A fitted model's guesses for known or invented materials (not simulated directly)

[ML-HSE06 on a learned potential's paths] BaBeTe2 (space group P-4m2, tetragonal), Be interstitial migration, ion charge: 2, path: the easiest: migration energy ΔE_m = 0.5 eV
[ML-HSE06 on a learned potential's paths] Ba2Cu2OSe2F2 (space group I4/mmm), Ba migration by the vacancy mechanism, charge: 2, path: the easiest: migration energy ΔE_m = 1.7 eV
[ML-r2SCAN on a learned potential's paths] PbSnO4 (space group I-4m2, tetragonal), O interstitial migration, path: the easiest: migration energy ΔE_m = 1.2 eV
[ML-r2SCAN on a learned potential's paths] Pd5YSe (space group P4/mmm, tetragonal), Se interstitial migration, path: the easiest: migration energy ΔE_m = 1.2 eV
[ML-r2SCAN on a learned potential's paths] CuGe2 (space group I4/mcm, tetragonal), Cu vacancy migration, path: the easiest: migration energy ΔE_m = 0.5 eV
[ML-r2SCAN+rVV10 on a learned potential's paths] NaTaS5 (space group P2_1/c, monoclinic), Na vacancy migration, ion charge: 2, path: the easiest: migration energy ΔE_m = 0.7 eV
[ML-r2SCAN on a learned potential's paths] Na4MoSe5 (space group P-1, triclinic), Mo interstitial migration, ion charge: 1, path: the easiest: migration energy ΔE_m = 0.8 eV
[ML-HSE06 on a learned potential's paths] ZnSiN2 (space group Pna21), Zn migration by the interstitial mechanism, charge: 2, path: the easiest: migration energy ΔE_m = 0.2 eV